Sb8Rh3Au (P1)
functional: ML-r2SCAN+rVV10
ħω_p: 2.31 eV

Fe5CrTi2B2 (P4/mbm)
functional: ML-r2SCAN
ħω_p: 2.18 eV

Ir3CaAs2 (Pmm2)
functional: ML-r2SCAN
ħω_p: 3.45 eV

Y2MoS6(011) surface (Pnma)
functional: ML-r2SCAN
IP: 5.96 eV

ordered Al0.8125Ga0.1875 (Pm-3m)
functional: ML-r2SCAN
shear modulus G: 24.3 GPa

InAgSe2 (I-42d), As_Se
functional: ML-r2SCAN with HSE06 band edges
remark: further charges may be stable
(0/+) CTL above the VBM: 0.01 eV

Y2Te3(001) surface (P2_1/m), from the bulk band edges
functional: ML-r2SCAN+rVV10
IP: 5.37 eV

Pd in an hcp Co matrix (T = 600 K)
functional: ML-r2SCAN
free energy change per solute atom on segregation from the bulk to grain boundaries: -0.26 eV

Co3Ta glass
functional: ML-r2SCAN
remark: a learned potential made the glass
dens.: 11.89 g/cc

Pt3TiLa2(110) surface (P4/mmm)
functional: ML-r2SCAN
vacuum work function: 2.99 eV

CsInHfCl6 (P-31c)
functional: ML-r2SCAN+rVV10
estimated bandgap energy: 3.37 eV

Rh (100)/SnS2 monolayer contact
functional: ML-r2SCAN+rVV10 with HSE06 band edges
remark: this method failed a lab check
Schottky barrier Φn: 0.68 eV

interface between crystalline NbZrC2 and ZrO2, interfacial oxygen 2 nm⁻²
functional: ML-r2SCAN
remark: a learned potential made the glass; this method failed a lab check
effective work function: 3.97 eV

Cu3RhLa2Ge4(112) surface (P-4m2)
functional: ML-r2SCAN
surface energy γ: 1.10 J/m^2

Ca6GaN5 (P63/mcm), interstitial H, in the growth that favours it most
functional: ML-r2SCAN with HSE06 band edges
remark: further charges may be stable
defect formation energy E^f for a mid-gap Fermi level: -0.35 eV

HgC6 (P6/mmm), (10-10) surface
functional: ML-r2SCAN+D4
vacuum work function: 4.32 eV